These calculated values have been blurred a little, so none is exact

Within approximate HSE06, a nearest-neighbor pair of Ti replacing a Hf atom and Lu in place of one Hf atom in monoclinic HfO2 (P21/c) is found to have a binding energy (positive if they attract) (Lu_Hf(-1) + Ti_Hf(-2) → Lu_Hf–Ti_Hf(-3)) of -0.79 eV.

B on Si's site next to Be on Si's site in 4H-SiC (P63mc) was studied in approximate HSE06, where its pair binding energy at total charge -3 equals -1.11 eV.